Estimated by a model fitted to DFT

compound, theory, remark, work of separation [J/m²]
LiGa(110) on PtSn(10-11), ML-predicted r2SCAN+rVV10, -, 2.2
silver(111) on top of lanthanum phosphate (001), ML-predicted r2SCAN+rVV10, this method failed a lab check: a work of adhesion's change between two substrates, 0.6
P4/mmm TiAl(110) on P-3m1 CaMg2Sb2(0001), ML-predicted r2SCAN+rVV10, this method failed a lab check: work of separation, 1.4
P63/mmc K3P(0001) on R-3 ZnPdF6(0001), ML-predicted r2SCAN+rVV10, -, 2.5
F-43m ZnSe(110) on I-4 ZnAl2Te4(100), ML-predicted r2SCAN+rVV10, -, 0.2
Zr5Al3C(10-10) on scandium fluoride (100), ML-predicted r2SCAN+rVV10, this method failed a lab check: work of separation, 0.9
Ti3B4(001) on cobalt monoboride (110), ML-predicted r2SCAN+rVV10, -, 4.7
tetragonal yttrium disilicide (103) on Ca3Ti2O7(100), ML-predicted r2SCAN+rVV10, this method failed a lab check: work of separation, 0.9
silicon diselenide (100) on magnesium orthogermanate (111), ML-predicted r2SCAN+rVV10, -, 0.5
nickel monoboride (110) on KSmS2(10-14), ML-predicted r2SCAN+rVV10, this method failed a lab check: work of separation, 1.4
C2/m In2Ge2O7(010) on Fm-3m HfO2(111), ML-predicted r2SCAN+rVV10, -, 1.3
cobalt monosilicide (110) on MgTe2O5(001), ML-predicted r2SCAN+rVV10, this method failed a lab check: work of separation, 0.9
thorium monotelluride (110) on tungsten disilicide (110), ML-predicted r2SCAN+rVV10, -, 2.5
ThGe(100) on PtCoO2(0001), ML-predicted r2SCAN+rVV10, -, 5
copper monotelluride (001) on calcium(111), ML-predicted r2SCAN+rVV10, -, 1.7
holmium(0001) on thulium(10-10), ML-predicted r2SCAN+rVV10, -, 2.3
ruthenium dioxide (100) on strontium metaniobate (010), ML-predicted r2SCAN+rVV10, this method failed a lab check: work of separation, 1.3
Y3Ge4(001) on BaSiN2(010), ML-predicted r2SCAN+rVV10, this method failed a lab check: work of separation, 0.5
ZrRu(111) on PtCoO2(0001), ML-predicted r2SCAN+rVV10, -, 5.5
P63/mmc Zr(10-10) on Pm-3n Nb3Te(100), ML-predicted r2SCAN+rVV10, -, 4.1
Ge4As2Te7(0001) on AgScO2(0001), ML-predicted r2SCAN+rVV10, -, 1.1
hafnium dihydride (101) on Ho2O2Se(0001), ML-predicted r2SCAN+rVV10, this method failed a lab check: work of separation, 1.4
zinc chromite (100) on cubic cadmium selenide (100), ML-predicted r2SCAN+rVV10, -, 1.8
P-3m1 PtSe2(0001) on P63/mmc Be(0001), ML-predicted r2SCAN+rVV10, -, 0.5